## Cu3Mn4Ge [Im-3m], (110) surface
ML-RPBE results
E_ads(H) from RPBE: -0.45 eV

## Sr3Pd3Sn [Cmcm]
ML-r2SCAN meta-GGA results
Drude plasma energy ħΩ_p: 2.76 eV

## a-(Al2O3)0.49(B2O3)0.23(In2O3)0.23(P2O5)0.05
ML-r2SCAN with HSE06's shift results
remark: a learned potential made the glass; this method failed a lab check
predicted E_Tauc: 4.24 eV

## ZnAl2S4 (2L)
ML-r2SCAN+rVV10 results
remark: this method failed a lab check
separation energy per unit area: 0.449 J m-2

## cubic RuAl(110) on top of triclinic HfZrO4(001) [baddeleyite (001)]
ML-r2SCAN+rVV10 with HSE06 band edges results
remark: this method failed a lab check
φBn: 1.64 eV

## RbPbGaTe3 [Cmcm]
ML-r2SCAN meta-GGA results
electronic part of the relative permittivity (εel): 9.2

## NaZr2Mo2N7 [P-1]
ML-r2SCAN meta-GGA results
Tr(κL)/3 of the isotopically pure material at 300 K (BTE, r2SCAN functional): 4.6 W/m·K

## C3H8ON2 [P21212]
ML-r2SCAN+rVV10 results
predicted Eg: 5.24 eV

## NiPtTeO6 [P42nm]
ML-r2SCAN+U results
predicted Eg: 1.12 eV

## Ca4OsN4 [P-1], (10-1) surface
ML-r2SCAN meta-GGA results
E_vac − EF: 2.42 eV

## GaScO3 [R3c], diffusion of interstitial Sc, ion charge: 3, path: the easiest
ML-r2SCAN on a learned potential's paths results
migration energy: 1.97 eV

## crystalline Mo3Ni on top of ZrO2
ML-r2SCAN meta-GGA results
remark: a learned potential made the glass; this method failed a lab check
effective metal work function: 4.01 eV

## Co5Te4 [Pmm2]
ML-DFT (PBEsol) results
bulk modulus: 85 GPa

## RaCa(SeO4)2 [Pmc21], absolute temperature 300 K
ML-r2SCAN meta-GGA results
isotope-pure lattice thermal conductivity (LTC): 0.93 W/m·K

## InAlSb2 [I-42d], Au substituting for In
ML-r2SCAN+rVV10 with HSE06 band edges results
remark: further charges may be stable
trap level Et − Ev (0/1+): 0.01 eV

## Co50Ta20Si5B25 metallic glass (at.%)
ML-r2SCAN meta-GGA results
remark: a learned potential made the glass
energy of formation ΔEf: -0.15 eV per atom